Ir [Fm-3m, #225], isolated Ba impurity
functional: ML-DFT (r2SCAN)
solution enthalpy referenced to the pure solute element: 5.51 eV